Output of a DFT surrogate.

ML-r2SCAN+rVV10 gives As(01-12)/ML SnS an ideal work of separation (unrelaxed) of 0.4 J/m².

ML-r2SCAN+rVV10 predicts that monolayer MoSSe (Se side down) on TiTe2 has an ideal work of separation (unrelaxed) of 0.3 J/m².

ML-r2SCAN+rVV10 predicts that RuAl(110)/ML PdSe₂ has an ideal work of separation (unrelaxed) of 3.6 J/m².

ML-r2SCAN+rVV10 predicts that Td-WTe₂/ML PtTe₂ has an ideal work of separation (unrelaxed) of 0.3 J/m².

ML-r2SCAN+rVV10 predicts that NbSe₂/ML WSSe (Se side down) has an ideal work of separation (unrelaxed) of 0.3 J/m².

ML-r2SCAN+rVV10 gives Ru(11-20)/ML WSi₂N₄ an ideal work of separation (unrelaxed) of 0.9 J/m².

ML-r2SCAN+rVV10 predicts that Pd(111)/ML PtTe₂ has an ideal work of separation (unrelaxed) of 1.9 J/m².

ML-r2SCAN+rVV10 gives Al(110)/ML BiOBr an ideal work of separation (unrelaxed) of 0.3 J/m².

ML-r2SCAN+rVV10 gives Sn(100)/ML Bi₂Te₃ an ideal work of separation (unrelaxed) of 0.4 J/m².

ML-r2SCAN+rVV10 gives TiC(100)/ML MoSSe (S side down) an ideal work of separation (unrelaxed) of 0.5 J/m².

ML-r2SCAN+rVV10 gives monolayer ZrNCl on Ru(0001) an ideal work of separation (unrelaxed) of 0.5 J/m².

ML-r2SCAN+rVV10 gives monolayer SnO on ZrN(100) an ideal work of separation (unrelaxed) of 0.9 J/m².